# Predictions of a model fitted to DFT

[ML-r2SCAN+rVV10] Al3Sc (111) deposited on anti-anatase-structured Mo2N (001) (remark: this method failed a lab check): Wad (capped at 2γ_metal) = 2.91 J/m^2
[ML-r2SCAN with spin–orbit coupling] C13H20BrBaO2 in P-1: α (VB spin splitting) = 0.0000 eV Å
[ML-r2SCAN] PdAgZn in R-3m: T_lum (film thickness 10 nm) = 41.2 %
[ML-r2SCAN+U] Sc3V5MoRu6O27 in Cm: atomic volume = 11.1 Å3/atom